crystal  space group  theory  estimated direct band gap with SOC [eV]
BaHf7O15  P1  ML-DFT-HSE06  5.8
LuYO2(O2)  Cm  ML-GW (G0W0@r²SCAN)  6.7
CaMoO4  P2/c  ML-DFT-r2SCAN  3.1
Sr2SnSe4  Cmmm  ML-r²SCAN+rVV10  0.6
YTiHCl6  P1  ML-DFT-HSE06  3.5
CrLaBr3  R-3  ML-r²SCAN+rVV10  1.2
C6H8CuIPt2  P2_1/c  ML-r²SCAN+rVV10  1.3
Li3LaTaAgMo2O12  P-1  ML-DFT-r2SCAN  2.6
Al4Ag4SeS3O4  P1  ML-r²SCAN+rVV10  1.9
Sr2PbAlF9  P-1  ML-r²SCAN+rVV10  5.8
Ac2BiRhO6  P21/c  ML-DFT-HSE06  2.4
ordered K0.75Rb0.25F  Amm2  ML-DFT-r2SCAN  6.7
CsK2P  P-3  ML-DFT-HSE06  1.1
K2Au(IO3)5  P-1  ML-DFT-HSE06  3.7
RaMg(CS3)2  P321  ML-DFT-HSE06  3.4
Cs6Rb3In2Au3O9  Pnnm  ML-DFT-HSE06  3.2